Machine-learning estimates, not calculations

| Crystal | Symmetry | Case | Theory | Remark | Result |
|---|---|---|---|---|---|
| wurtzite AlN | P63mc | As on N's site next to interstitial Ni | ML-hybrid DFT (HSE06) | shallow levels aren't counted | transition level below conduction band (+3/+2) 5.4 eV |
| zinc blende AlAs | - | complex of substitutional Sc on the Al site and substitutional Hf on the Al site | ML-estimated hybrid DFT (HSE06) | shallow levels aren't counted | transition level above valence band (+1/0) 1.91 eV |
| 4H-SiC | P63mc | S on C's site next to interstitial Ni | estimated hybrid DFT (HSE06) | shallow levels aren't counted | transition level above valence band (+1/0) 2.62 eV |
| θ-Al2O3 | - | Re_i migration, charge state +2 | surrogate DFT (r2SCAN) | - | migration barrier 1.12 eV |
| h-BN | - | complex of interstitial F and substitutional O on the N site | ML-predicted hybrid DFT (HSE06) | - | binding energy (positive if they attract) (Fermi level at mid-gap) 2.54 eV |
| 2H-MoS2 | P63/mmc | complex of interstitial Mn and substitutional As on the Mo site | ML-predicted hybrid DFT (HSE06) | - | binding energy (positive if they attract) (As_Mo(-1) + Mn_i(+2) → As_Mo–Mn_i(+1)) 1.34 eV |
| Sc2O3 | Ia-3 | Mn migration by the interstitial mechanism, bixbyite, charge +1 | ML-hybrid DFT (HSE06) | - | migration barrier 1.12 eV |
| wurtzite BeO | P63mc | complex of substitutional F on the O site and substitutional Ba on the Be site | estimated hybrid DFT (HSE06) | - | binding energy (positive if they attract) (between neutral defects) 1.96 eV |
| monoclinic HfO2 | P21/c | interstitial Be next to interstitial N | estimated hybrid DFT (HSE06) | - | binding energy (positive if they attract) (Fermi level at the conduction band's bottom) 0.29 eV |
| fluorite-type NiSi2 | - | diffusion of Si-site Al via Si vacancies | ML-DFT (r2SCAN) | - | migration barrier 1.74 eV |
| bixbyite In2O3 | Ia-3 | complex of substitutional S on the O site and substitutional Mo on the In site | surrogate hybrid DFT (HSE06) | - | binding energy (positive if they attract) (Mo_In(+3) + S_O(+2) → Mo_In–S_O(+5)) -1.63 eV |
| wurtzite GaN | - | complex of substitutional Na on the Ga site and substitutional Cd on the Ga site | ML-estimated hybrid DFT (HSE06) | shallow levels aren't counted | transition level above valence band (+1/0) 0.1 eV |
| rutile GeO2 | P42/mnm | complex of interstitial K and a vacant Ge site | estimated hybrid DFT (HSE06) | - | binding energy (positive if they attract) (v_Ge(-3) + K_i(+1) → v_Ge–K_i(-2)) 3.04 eV |
| zircon-type HfSiO4 | - | diffusion of O-site Br via O vacancies, charge state +3 | ML-predicted DFT (r2SCAN) | - | migration barrier 3.15 eV |
| rhombohedral LaAlO3 | R-3c | Mn on La's site next to Si on La's site | surrogate hybrid DFT (HSE06) | shallow levels aren't counted | transition level above valence band (-1/-2) 4.72 eV |
| cubic BAs | - | complex of a vacant As site and substitutional Te on the As site | ML-hybrid DFT (HSE06) | - | binding energy (positive if they attract) (Te_As(+1) + v_As(-1) → Te_As–v_As(0)) 0.96 eV |